ScNi4Zn (#216)
functional: ML-r²SCAN
formation energy: -0.37 eV per atom